# Estimates from a network trained on simulations for known or invented materials

ML-r2SCAN+rVV10 run on CsNaSiTe3 (C2/m) finished: hole mass = 1.27 m0